ML estimates for materials that may not exist (not first-principles results).

We ran ML-HSE06 hybrid DFT on Ba(OH)Cl in #186 and found that its optical permittivity ε_opt is 2.7.
We ran ML-r2SCAN and PBEsol+U on Zn16S15 in #217 and found that its optical permittivity ε_opt is 6.1.
We ran ML-r2SCAN and r2SCAN+rVV10 on MgHgSi2P4 in #82 and found that its optical permittivity ε_opt is 10.
When Ge24Mo7WO48 in #63 is calculated with ML-r2SCAN meta-GGA, the electronic dielectric permittivity εel (r2SCAN meta-GGA) is 5.6.
When Ba3CaTi4O12 in #229 is calculated with ML-HSE06 hybrid DFT, the optical permittivity ε_opt is 5.3.
When Sr2YAl7S12 in #36 is calculated with ML-HSE06 hybrid DFT, the optical permittivity ε_opt is 4.9.
We ran ML-r2SCAN meta-GGA on CsY(NH2)4 in #15 and found that its electronic dielectric permittivity εel (r2SCAN meta-GGA) is 2.8.
We ran ML-r2SCAN and r2SCAN+rVV10 on Sn3TeS2 in #156 and found that its optical permittivity ε_opt is 23.
When TmMn2ZnCu2O7 in #10 is calculated with ML-HSE06 hybrid DFT, the optical permittivity ε_opt is 5.1.
When CdGa4O7 in C2/c is calculated with ML-HSE06 hybrid DFT, the optical permittivity ε_opt is 3.2.
We ran ML-r2SCAN meta-GGA on Mg7Cd3Se2S8 in #156 and found that its electronic dielectric permittivity εel (r2SCAN meta-GGA) is 4.5.
When Sb4H3BrF8 in #2 is calculated with ML-HSE06 hybrid DFT, the optical permittivity ε_opt is 3.2.
We ran ML-r2SCAN meta-GGA on In2Os(ON)6 in #162 and found that its optical permittivity ε_opt is 3.8.
We ran ML-HSE06 hybrid DFT on C12H12N4O7 in P21 and found that its optical permittivity ε_opt is 2.9.
When melilite-type Ba2MgSi2O7 is calculated with ML-r2SCAN meta-GGA, the optical permittivity ε_opt is 2.8.
We ran ML-r2SCAN meta-GGA on RbNa5CrP2Se8 in #11 and found that its electronic dielectric permittivity εel (r2SCAN meta-GGA) is 4.8.